Estimates, from a fitted model

Table. ML-estimated direct bandgap [eV].
BaBiW2O8 is 3.86
PbS0.997Br0.003 (Pnma) is 0.93
NdAlMo2O7 is 1.88
BaScCuSe3 is 1.85
Cu6TiGeSe8 is 1.03
Si4P4Os is 1.88
SrTbCuSe3 is 2.23
ClF is 4.35
AlTl2Te2BrCl4 is 2.59
Ba2Cu2ZrSe5 is 0.94
ordered Al0.375In0.5Ga0.125P is 2.47
K7YVN5 is 2.46
Rb2PdN2 (P-3m1) is 1.89
Ga1.3B0.7O3 is 6.12
Ta0.5Hf0.3N0.5O1.7 is 3.24
Si0.97In0.03S is 1.58